Machine-learning estimates, not calculations

Compound & Method & Remark & Result \\
\hline
V$_2$AlC (0001) on Bi$_2$Al$_4$O$_9$ (010) & estimated r2SCAN+rVV10 & this method failed a lab check: work of separation & separation work 2.68 J/m^2 \\
Fd-3m Ti2C(100) on F-43m SiC(100) & estimated r2SCAN+rVV10 & this method failed a lab check: work of separation & separation work 4.85 J/m^2 \\
NbO (100) on ScPt (111) & estimated r2SCAN+rVV10 & - & separation work 3.1 J/m^2 \\
Fm-3m Co2MnGe(110) on I-42d CdSiAs2(110) & estimated r2SCAN+rVV10 & this method failed a lab check: work of separation & separation work 2.18 J/m^2 \\
Pmmn TaNi3(010) on I4/mmm Ca4As2O(101) & estimated r2SCAN+rVV10 & this method failed a lab check: work of separation & separation work 2.26 J/m^2 \\
NiAs (10$\bar{1}$0) on Te$_2$SO$_7$ (010) & estimated r2SCAN+rVV10 & this method failed a lab check: work of separation & separation work 0.11 J/m^2 \\
P63/mmc AgAlO2(10-10) on R-3m CuGaO2(01-12) & estimated r2SCAN+rVV10 & - & separation work 1.28 J/m^2 \\
Pt3Sn(111) on MoB2(01−12) (rhombohedral MoB2 structure) & estimated r2SCAN+rVV10 & this method has passed no lab check, and failed one on pairs that react & ideal work of separation (W$_{sep}$) 3.44 J/m^2 \\
FeB-structured HfSi (111)–Li (110) interface & estimated r2SCAN+rVV10 & this method has passed no lab check, and failed one on pairs that react & ideal work of separation (W$_{sep}$) 1.85 J/m^2 \\
La$_2$BiO$_2$ (103) on WS$_2$ (0001) & estimated r2SCAN+rVV10 & this method failed a lab check: work of separation & separation work 0.63 J/m^2 \\
Rh$_2$P (111) on TiSi$_2$ (001) (Cmcm) & estimated r2SCAN+rVV10 & - & separation work 3.17 J/m^2 \\
Fm-3m Rh(111) on Fm-3m LaTe(100) & estimated r2SCAN+rVV10 & - & separation work 2.67 J/m^2 \\
Cr$_5$B$_3$ (101) on Cu$_2$HgGeS$_4$ (001) & estimated r2SCAN+rVV10 & this method failed a lab check: work of separation & separation work 3.24 J/m^2 \\
Mo$_2$B (001) on TiTc (100) & estimated r2SCAN+rVV10 & - & separation work 5.53 J/m^2 \\
NaMgF$_3$ (001) on GaSb (110) & estimated r2SCAN+rVV10 & - & separation work 0.28 J/m^2 \\
Ca (110) on Li$_2$S (110) & estimated r2SCAN+rVV10 & this method failed a lab check: work of separation & separation work 0.83 J/m^2 \\
Fm-3m LaTe(100) on Fm-3m Co(110) & estimated r2SCAN+rVV10 & - & separation work 2.03 J/m^2 \\
P63/mmc Cd(10-11) on P63/mmc Mg(10-10) & estimated r2SCAN+rVV10 & - & separation work 1.35 J/m^2 \\
Ta-terminated TaN (10$\bar{1}$2) (tungsten carbide type)–Sb (0001) interface & estimated r2SCAN+rVV10 & this method has passed no lab check, and failed one on pairs that react & ideal work of separation (W$_{sep}$) 2.43 J/m^2 \\
NbGe$_2$ (10$\bar{1}$1) on Cu (110) & estimated r2SCAN+rVV10 & - & separation work 2.91 J/m^2 \\
LaBi (100) on TaB (111) & estimated r2SCAN+rVV10 & - & separation work 2.03 J/m^2 \\
Au(111) on CaSnO3(001) (orthorhombic perovskite structure) & estimated r2SCAN+rVV10 & this method failed a lab check: a work of adhesion's change between two substrates & ideal work of separation (W$_{sep}$) 0.97 J/m^2 \\
Ba$_2$ZnSb$_2$ (010) on HfO$_2$ (010) (Pbca) & estimated r2SCAN+rVV10 & - & separation work 1.11 J/m^2 \\
P213 CoSi(111) on Fd-3m Ge(111) & estimated r2SCAN+rVV10 & this method failed a lab check: work of separation & separation work 2.55 J/m^2 \\